Values estimated by a neural network for possibly hypothetical materials

ML-r²SCAN+rVV10 predicts that double-layer CaF(OH) (remark: this method failed a lab check) has an interlayer separation energy of 0.536 J m⁻².